ML estimates (not calculations):

Calculations on RaFe2O3(OH)2·9H2O (space group P-1) with ML-HSE06, on the structure from r2SCAN+U yield a HSE06 electronic dielectric constant of 2.6.
Calculations on VSi31O64 (001) (space group C2) with ML-DFT (r2SCAN) yield a VBM depth below vacuum of 6.1 eV.
Calculations on KInSe2 (101) (space group Pbca) (from the bulk band edges) with ML-hybrid DFT (HSE06) yield a VBM depth below vacuum of 5.3 eV.
With ML-DFT (r2SCAN), we obtain for Hf3Ga (space group P63/mmc) an intrinsic resistivity at 300 K of 50 uOhm cm.